Compound & Symmetry & Theory & Remark & Result \\
\hline
CsYbCdF6 & P-1 & ML-r2SCAN+U & - & bulk modulus K 50 GPa \\
cubic Cu$_3$NbS$_4$(100)/cubic PtAl(100) junction & - & ML-r2SCAN+rVV10 & this method failed a lab check & ideal work of separation 1.2 J/m^2 \\